Reminder to self: ML-estimated band gap of SnMg4Ho2Rb2S10 = 2.71 electron volts.